Estimates, from a fitted model

# ML-estimated thermal conductivity [W/(cm K)]; ML-estimated Young's modulus [gigapascals]; ML-estimated shear modulus [GPa]
cubic Mg2Sb [Fm-3m] | 0.065 50 20
ScCoSb | 0.0463 154 59
KAsS2 | 0.0151 20.4 8
ZrIrAs | 0.054 216 80
ErZnSb | 0.143 103 42
TlCuH4TiO6F | 0.0148 74 28
Cs3Ag2Bi6I20Cl3 | 0.00204 17.8 6.9
BaAg2Se2 | 0.0064 47.5 18
Cu0.75Ag0.2Sb0.8In0.2Te2 | 0.0071 46.3 18
GdCO3 | 0.0314 121 48
MoN2 | 0.56 459 190
K4SnTe4 [P212121] | 0.0066 15.6 6.1
In0.4Ga0.6Cu0.75Ag0.2Te2 | 0.0188 55 21
Tb3InAs4 | 0.055 106 44
Zr0.37Y0.75Ir0.98Sb0.9 | 0.060 154 59
Zn0.29Mg0.71Se | 0.0406 52 19